These calculated values have been blurred a little, so none is exact.

The approximate HSE06 prediction for the binding energy (positive if they attract) (C_B(0) + N_B(0) → C_B–N_B(0)) of a C–N defect pair (C_B–N_B) in h-boron nitride is 0.6 eV.
With exchange and correlation described by approximate PBE0, the binding energy (positive if they attract) (C_O(+4) + Zn_Al(-1) → C_O–Zn_Al(+3)) for a C–Zn defect pair (C_O–Zn_Al) in alpha-alumina (R-3c) (remark: C_O–Zn_Al(+3) has rearranged away from the named sites; C_O(+4) may not be converged) is 3.30 eV.
We report the approximate PBE0 binding energy (positive if they attract) (N_O(-1) + Y_La(0) → N_O–Y_La(-1)) for N on O's site next to Y on La's site in hexagonal La2O3 (P-3m1) as about 0.0 eV.
System: a Mg–Sc defect pair (Mg_Zr–Sc_Zr) in monoclinic zirconia (remark: the host may rearrange around Mg_Zr–Sc_Zr(0); the host may rearrange around Mg_Zr(+1)); functional: approximate HSE06; binding energy (positive if they attract) (Mg_Zr(+1) + Sc_Zr(-1) → Mg_Zr–Sc_Zr(0)): about 0.68 eV.
[approximate r²SCAN] The binding energy (positive if they attract) (Y_Ti(0) + Y_Ti(+1) → Y_Ti–Y_Ti(+1)) for an Y–Y defect pair (Y_Ti–Y_Ti) in anatase titanium dioxide (I41/amd) (remark: the host may rearrange around Y_Ti–Y_Ti(+1); the host may rearrange around Y_Ti(+1)) is -0.2 eV.
Next is Ge on Al's site next to a vacancy of Al in wurtzite AlN (P63mc) (remark: v_Al can rearrange into a lower defect), where approximate HSE06 puts the binding energy (positive if they attract) (Ge_Al(+1) + v_Al(-1) → Ge_Al–v_Al(0)) at about 0.9 eV.
With approximate r²SCAN, the binding energy (positive if they attract) (F_O(+1) + S_O(+1) → F_O–S_O(+2)) for a F–S defect pair (F_O–S_O) in alpha-quartz silica (remark: the host may rearrange around F_O–S_O(+2)) is about -0.31 eV.
The value we adopt for the approximate HSE06 binding energy (positive if they attract) (Al_Zr(0) + La_Hf(+1) → Al_Zr–La_Hf(+1)) of an Al–La defect pair (Al_Zr–La_Hf) in ordered Hf0.5Zr0.5O2 (Pc, ordered alloy) (remark: the host may rearrange around Al_Zr–La_Hf(+1); the host may rearrange around La_Hf(+1)) is about 1.13 eV.
Density functional theory with approximate r²SCAN puts the binding energy (positive if they attract) (Li_Al(0) + Li_Al(0) → Li_Al–Li_Al(0)) for Li on Al's site next to Li on Al's site in wurtzite AlN (P63mc) (remark: the host may rearrange around Li_Al–Li_Al(0); Li_Al–Li_Al can rearrange into a lower defect) at about 0.45 eV.
Entry for Be on Ga's site next to F on O's site in β-Ga2O3 (C2/m): approximate HSE06 binding energy (positive if they attract) (Fermi level at mid-gap) = about 1.1 eV.
Q: What is the approximate HSE06 binding energy (positive if they attract) (Ta_Hf(+1) + v_Zr(-1) → Ta_Hf–v_Zr(0)) for a Ta–vacancy defect pair (Ta_Hf–V_Zr) in ordered Hf0.5Zr0.5O2 (Pc, ordered alloy) (remark: the host may rearrange around Ta_Hf–v_Zr(0); Ta_Hf–v_Zr can rearrange into a lower defect; the host may rearrange around v_Zr(-1); v_Zr can rearrange into a lower defect)? A: 0.32 eV.
If approximate HSE06 is used for Ti on Ga's site next to Zr on Ga's site in β-Ga2O3 (C2/m), the resulting binding energy (positive if they attract) (Ti_Ga(0) + Zr_Ga(+1) → Ti_Ga–Zr_Ga(+1)) is about -0.2 eV.
At the approximate PBE0 level, the binding energy (positive if they attract) (Be_Ga(0) + Hf_Ga(+1) → Be_Ga–Hf_Ga(+1)) for a Be–Hf defect pair (Be_Ga–Hf_Ga) in β-gallium oxide is about 0.6 eV.
Result for a W–vacancy defect pair (W_Hf–V_Hf) in ordered Hf0.5Zr0.5O2 (Pc, ordered alloy) (remark: W_Hf–v_Hf(-4) may not be converged; W_Hf–v_Hf can rearrange into a lower defect; v_Hf can rearrange into a lower defect; a level of W_Hf–v_Hf may be missing), approximate r²SCAN level, binding energy (positive if they attract) (W_Hf(0) + v_Hf(-4) → W_Hf–v_Hf(-4)): about 0.0 eV.
